A fitted model's guesses for possibly hypothetical materials (not simulated directly):

| compound | space group | case | functional | remark | result |
|---|---|---|---|---|---|
| WMo3Br18N2 | P2_1/c | - | ML-G0W0 with spin-orbit coupling | - | estimated band gap 2.05 eV |
| Sr2ZnCrO6 | I4/m | interstitial Li | ML-r2SCAN with HSE06 band edges | further charges may be stable | transition level above valence band (+1/0) 1.74 eV |
| ZnTiOF4 | Pbcm | - | ML-DFT-r2SCAN | - | mean electron mass 6.4 m_e |
| ZnHgSe2 | Pna2_1 | H in an interstitial position | ML-DFT-HSE06 | further charges may be stable | transition level above valence band (+1/0) 1.09 eV |
| VZnAgO4 | P2_1/c | Ag interstitial | ML-r2SCAN with HSE06 band edges | further charges may be stable | transition level above valence band (+1/0) 2.76 eV |
| TiN/GaAs(001) | - | - | ML-DFT-r2SCAN | - | interface energy 1.73 J/m² |
| a-La0.9Si0.1O0.94N0.4/GaN interface | - | - | ML-r2SCAN with hybrid band edges | a learned potential made the glass; this method failed a lab check | electron barrier 0.90 eV |
| Zr6C5As2 | R-3m | migration of the As vacancy, path: the easiest | ML-r2SCAN on a learned potential's paths | - | migration barrier 2.38 eV |
| 1L MoS2 contacted by AuAl2(111) | - | - | ML-r2SCAN+rVV10 | - | unrelaxed work of separation 0.72 J/m² |
| ScAl3(111) on an IrP3(110) substrate | - | - | ML-r2SCAN+rVV10 | this method failed a lab check | work of separation 2.48 J/m² |
| HgGeN2 | Pna2_1 | - | ML-DFT-r2SCAN | - | hole mass 1.36 m_e |
| SiZnO3 | P4_332 | - | ML-r2SCAN+U | without LO-TO splitting | top optical phonon 997 cm-1 |